Formula; Symmetry; Method; Remark; Result
KGaTi3O8; P2/m, no. 10; ML-r2SCANh; without LO-TO splitting; highest zone-center phonon frequency 872 cm⁻¹
amorphous Si–Al–Na–O (26.1 at.% Si, 8.1 at.% Al, 1.1 at.% Na and 64.8 at.% O); -; ML-r2SCAN+rVV10; a learned potential made the glass; density 2.3 g/cm³